Machine-learning estimates, not calculations

compound & symmetry & case & method & remark & result \\
\hline
wurtzite GaN & - & Nb_Ga-H_i complex & ML-HSE06 & - & fixed-charge binding energy (q = +1) 1.06 eV \\
alpha-Al2O3 & R-3c & phosphorus on the oxygen site paired with a Fe_i interstitial & estimated HSE06 & - & binding energy (attraction positive) for P_O(+3) + Fe_i(+2) → P_O–Fe_i(+5) -0.84 eV \\
cuprite (Cu2O) & - & complex of B substituting for Cu and a Cu vacancy & surrogate HSE06 & shallow levels aren't counted & charge transition level (+1/0) below the conduction band minimum 0.62 eV \\
monoclinic HfO2 & - & nearest-neighbour pair of a single I atom replacing O and Be at an interstitial site & ML-estimated HSE06 & - & binding energy (positive if they attract) (I_O(-1) + Be_i(0) → I_O–Be_i(-1)) 0.83 eV \\
ZnSe & F-43m & Zr_Zn–V_Zn complex carrying total charge 0, zinc-blende & ML-predicted HSE06 & - & hopping barrier for long-range diffusion 1.64 eV \\
zinc-blende CdTe & F-43m & substitutional Br on the Te site in the first coordination shell of Cu occupying one Cd site & ML-predicted HSE06 & - & binding energy (positive if they attract) (Br_Te(+1) + Cu_Cd(-1) → Br_Te–Cu_Cd(0)) 0.5 eV \\
SiGe, ordered as zinc blende (the real alloy is random) & - & 1NN complex of a single S atom replacing Ge with a single N atom replacing Ge & surrogate HSE06 & shallow levels aren't counted & 0/-1 thermodynamic level (from VBM) 1.1 eV \\
HfZrO4 & Pc & fluorine replacing an oxygen atom paired with substitutional oxygen on the zirconium sublattice, an ordered alloy & ML-predicted HSE06 & shallow levels aren't counted & distance of the -4/-5 level below the conduction band 0.26 eV \\